formula	functional	estimated first layer's gap [eV]
In0.875Al0.125As/In0.625Al0.375As0.8125Sb0.1875 on GaSb(110)	ML-HSE06 + SOC	0.416
AlₓGa₁₋ₓAs (x = 0.75)/AlₓGa₁₋ₓAs (x = 0.0625) heterojunction (substrate: AlAs₀.₃₇₅P₀.₆₂₅(110))	ML-HSE06 + SOC	1.63
AlP/AlAs₁₋ₓPₓ (x = 0.4375) heterojunction (substrate: GaAs(001))	ML-HSE06 + SOC	1.88
AlAs0.75P0.25/AlAs0.75Sb0.25 on GaAs(001)	ML-HSE06 + SOC	1.95
In0.6875Al0.3125P0.8125Sb0.1875/In0.875Al0.125P on In0.875Al0.125P(001)	ML-HSE06 + SOC	1.49
In0.6875Ga0.3125As/Al0.25Ga0.75P on InP(001)	ML-HSE06 + SOC	0.478
InAs/In0.8125Ga0.1875As on GaSb(001)	ML-HSE06 + SOC	0.254
MgS0.9375Te0.0625/Hg0.0625Zn0.9375S0.4375Se0.375Te0.1875 on GaAs(001)	ML-HSE06 + SOC	3.60
ZnₓCd₁₋ₓSe (x = 0.25)/InₓAl₁₋ₓAs (x = 0.4375) heterojunction (substrate: In₀.₃₁₂₅Ga₀.₆₈₇₅As(001))	ML-HSE06 + SOC	1.46
AlₓGa₁₋ₓSb (x = 0.125)/InₓAl₁₋ₓAs (x = 0.5) heterojunction (substrate: In₀.₅₆₂₅Ga₀.₄₃₇₅Sb(110))	ML-HSE06 + SOC	0.302
GaSb/InₓGa₁₋ₓSb (x = 0.5625) heterojunction (substrate: GaSb(110))	ML-HSE06 + SOC	0.57
In₀.₈₇₅Ga₀.₁₂₅As₀.₁₂₅P₀.₈₇₅/InₓGa₁₋ₓAs (x = 0.1875) heterojunction (substrate: GaAs(001))	ML-HSE06 + SOC	1.34